Approximate values from a learned model for real and hypothetical materials:

an ML model of the study of adsorption in HSE06+D4 (starting from r2SCAN's structures) run on cubic intermetallic Y2RhGa6(111) surface (space group Fm-3m) finished: energy of adsorption of CO from the D4-corrected HSE06 hybrid functional = -1.06 eV
ML-r2SCAN+rVV10 with HSE06 band edges run on trigonal IrGe4(0001) on top of β-ZrMo2O8(001) (remark: this method failed a lab check) finished: electron Schottky barrier = 0.42 eV
ML-r2SCAN+rVV10 run on trigonal strontium lanthanum yttrium telluride Sr8LaYTe10 (space group P-3) finished: ΔE_f = -1.93 eV per atom
an ML model of the study of adsorption in HSE06+D4 (starting from r2SCAN's structures) run on monoclinic cesium titanium oxide Cs6Ti2O7(010) surface (space group P2_1/c) finished: energy of adsorption of CO from the D4-corrected HSE06 hybrid functional = -0.71 eV
ML-HSE06 run on SrCu2O2 (space group Immm), (123) surface, from the bulk band edges finished: ionization potential = 4.60 eV
ML-r2SCAN+rVV10 run on tetragonal potassium magnesium tin telluride K2MgSnTe4(110) surface (space group I-42m) finished: ionization potential = 3.62 eV
ML-r²SCAN run on NaGeS2 (space group P-1) finished: lattice contribution to the thermal conductivity at room temperature (directional average, single isotope per element, r2SCAN + BTE) = 1.40 W/(m K)
ML-r2SCAN+rVV10 run on monoclinic Ag2Y2SSe3 (space group Cm) finished: electron band mass = 0.42 m₀